# Machine-learning estimates (not simulated directly)

With ML-r2SCAN+U, we obtain for ZrV$_6$Ni$_2$Ge$_6$As$_6$O$_{42}$ [P$\bar{1}$] an electron band mass of 10.0 m₀.
Calculations on CsBrF$_6$ (caesium hexafluorobromate) [R$\bar{3}$] with ML-r2SCAN yield an electron band mass of 8.2 m₀.
With ML-r2SCAN, we obtain for AgCu2(SeO4)2(OF)2 [C2/m] an electron band mass of 3.7 m₀.
Calculations on C$_{14}$H$_{15}$N$_3$OS$_2$ [P$\bar{1}$] with ML-r2SCAN+rVV10 yield an electron band mass of 5.5 m₀.
Calculations on CsNbWN4 [C2/m, no. 12] with ML-r2SCAN+rVV10 yield an electron band mass of 1.11 m₀.
With ML-r2SCAN+U, we obtain for K$_2$Ce$_2$PdO$_6$ [C2/m] an electron band mass of 33 m₀.
Calculations on Sb$_2$Br$_7$F$_3$ [C2] with ML-HSE06 with spin-orbit coupling where it matters, over all directions yield an electron band mass of 0.63 m₀.
With ML-r2SCAN, we obtain for BaMgB2O5 [C2, no. 5] an electron band mass of 0.53 m₀.
With ML-r2SCAN+rVV10, we obtain for BaCaNI [R-3m] an electron band mass of 0.63 m₀.
Calculations on C$_{28}$H$_{24}$N$_6$NiO$_4$Te$_4$ [P$\bar{1}$] with ML-r2SCAN+rVV10 yield an electron band mass of 4.3 m₀.
With ML-r2SCAN+rVV10, we obtain for Rb2SeI2Cl4 [I4/m] an electron band mass of 0.43 m₀.
Calculations on Sr4La2Ge3Te4Se6 [P1] with ML-r2SCAN+rVV10 yield an electron band mass of 0.48 m₀.
Calculations on Na$_2$HfGe$_3$S$_9$ [Cmcm] with ML-r2SCAN+rVV10 yield an electron band mass of 1.34 m₀.
With ML-r2SCAN+rVV10, we obtain for OsBrCl3 [C2/m] an electron band mass of 4.5 m₀.
Calculations on BiNbO4 [Pnma] with ML-r2SCAN+U yield an electron band mass of 1.45 m₀.
Calculations on RbK2TiBr6 [P1, no. 1] with ML-r2SCAN+U+rVV10 yield an electron band mass of 18.0 m₀.
Calculations on NaAlW$_2$O$_8$ (sodium aluminum double tungstate) [C2/c] with ML-r2SCAN yield an electron band mass of 4.8 m₀.
Calculations on C18H14N2 [Pc] with ML-r2SCAN+rVV10 yield an electron band mass of 3.9 m₀.
Calculations on BaZn(CN$_2$)$_2$ [Pbca] with ML-r2SCAN+rVV10 yield an electron band mass of 1.12 m₀.
With ML-r2SCAN, we obtain for KCuHf$_2$Se$_5$ [Cmcm] an electron band mass of 0.71 m₀.
Calculations on ZrF4 [Fddd] with ML-r2SCAN yield an electron band mass of 2.16 m₀.
Calculations on CaSbO$_4$ [Pc] with ML-r2SCAN yield an electron band mass of 3.4 m₀.
Calculations on PtCaBr$_6$ [C2/m] with ML-r2SCAN+rVV10 yield an electron band mass of 1.20 m₀.
With ML-r2SCAN, we obtain for Pa6Ni2PdPb3O24 [Cm] an electron band mass of 2.37 m₀.
Calculations on Sr$_7$CaCu$_{24}$O$_{32}$ [P2$_1$] with ML-r2SCAN+U yield an electron band mass of 2.9 m₀.
Calculations on ZnSbF$_7$ [Imma] with ML-r2SCAN yield an electron band mass of 0.74 m₀.
With ML-r2SCAN, we obtain for Ca$_{11}$Cu$_2$As$_2$S$_9$ [Cmc2$_1$] an electron band mass of 0.53 m₀.
Calculations on Ca3MgHf3ZrO12 [P41] with ML-r2SCAN yield an electron band mass of 1.32 m₀.
With ML-r2SCAN, we obtain for Pb$_6$Sb$_2$O$_{13}$ [Imm2] an electron band mass of 0.90 m₀.
With ML-r2SCAN+U+rVV10, we obtain for GeMn$_3$Cl$_8$ [R$\bar{3}$m] an electron band mass of 1.66 m₀.
Calculations on Cs$_3$K$_9$Cu$_4$Pt$_2$O$_{12}$ [R$\bar{3}$] with ML-r2SCAN yield an electron band mass of 10.2 m₀.
With ML-r2SCAN+rVV10, we obtain for Cs2Ca2US6 [C2/m] an electron band mass of 19.9 m₀.